Properties predicted by machine learning for materials that may not exist.

Sr5Au2N2 (space group C2/m, No. 12), interchange of one Sr atom and one Au atom, charge: 0
functional: ML-r²SCAN
antisite pair formation energy (nearby sites): 2.38 eV